Estimates for ideal, clean interfaces

[estimated r2SCAN+rVV10] film of Ag2ZnSnS4(110) on BaNb2O6(001): work of separation (WoS) = 0.8 J m⁻²
[estimated r2SCAN+rVV10] film of ZrC(100) on Si2N2O(110) (remark: this method failed a lab check: work of separation): work of separation (WoS) = 1.7 J m⁻²
[estimated r2SCAN+rVV10] film of TiRe(100) on Cu3NbS4(100) (remark: this method failed a lab check: work of separation): work of separation (WoS) = 2.2 J m⁻²
[estimated r2SCAN+rVV10] film of TiN(100) on HgIn(01-12): work of separation (WoS) = 1.1 J m⁻²
[estimated r2SCAN+rVV10] film of NbAu2(11-20) on LaSeF(10-10) (remark: this method failed a lab check: work of separation): work of separation (WoS) = 1 J m⁻²
[estimated r2SCAN+rVV10] I4/m Nb5Te4(110) on Fd-3m TiW(100) [bcc (100)]: work of separation (WoS) = 2 J m⁻²
[estimated r2SCAN+rVV10] Fd-3m YNi2(100) on Fm-3m Yb(100): work of separation (WoS) = 2.4 J m⁻²
[estimated r2SCAN+rVV10] P63/mmc Ti2InN(0001) on Pm-3m YPd3(110): work of separation (WoS) = 4.3 J m⁻²
[estimated r2SCAN+rVV10] film of Co2B(110) on Ti3InN(100): work of separation (WoS) = 4.5 J m⁻²
[estimated r2SCAN+rVV10] C2/m Pt3Si(110) on P-6m2 MoP(0001): work of separation (WoS) = 5.1 J m⁻²
[estimated r2SCAN+rVV10] film of MgSb2O6(001) on Ba2ZnAs2(010): work of separation (WoS) = 2.2 J m⁻²
[estimated r2SCAN+rVV10] F-43m CuCl(110) on P-4m2 Ga2AsP(112) [zincblende (110)]: work of separation (WoS) = 1.1 J m⁻²
[estimated r2SCAN+rVV10] film of AlB2(0001) on 4H SiC(10-10) (remark: this method failed a lab check: work of separation): work of separation (WoS) = 3.1 J m⁻²
[estimated r2SCAN+rVV10] R-3m NaTmS2(10-14) on P21/c LaTaO4(100): work of separation (WoS) = 1 J m⁻²
[estimated r2SCAN+rVV10] film of ZrTe2(0001) on Cu(110): work of separation (WoS) = 1.2 J m⁻²
[estimated r2SCAN+rVV10] Fm-3m Al(111) on R-3c AlF3(11-20) (remark: this method failed a lab check: work of separation): work of separation (WoS) = 0.3 J m⁻²